Machine-learning estimates, not calculations

estimated r2SCAN+rVV10 run on cubic CsPbBr3(100) on a cubic CsAu(110) substrate finished: work of separation = 0.6 J/m2
estimated r2SCAN+rVV10 run on I4/mcm Ni2B(211) on R-3m RbDyO2(10-14) (remark: this method failed a lab check: work of separation) finished: work of separation = 1.3 J/m2